Learned estimates of DFT results for possibly hypothetical materials (not first-principles results):

Formula	Space group	Case	Theory	Remark	Result
amorphous Al36Zr34Hf30 oxide	-	-	ML-r2SCAN+rVV10	a learned potential made the glass	density ρ 6.15 g cm⁻³
ordered Ba0.625Sr0.375(001) surface	#25	-	ML-r2SCAN	-	electron work function 2.34 eV
Ca3Ag6Ge3As8S18	#2	-	ML-DD-r2SCANH with spin-orbit coupling	-	predicted bandgap 2.49 eV
TiNb2B2	P4/mbm	(110) surface	ML-r2SCAN	-	surface energy 3.16 J m-2